# Learned estimates of DFT results for possibly hypothetical materials (not simulated directly)

ML-r²SCAN run on Sc4NiZn (P21/m) finished: modulus of the electron spin polarization P(EF) = 3.7 %
ML-r²SCAN run on TaMoAu (P2_1/m) finished: modulus of the electron spin polarization P(EF) = 1.7 %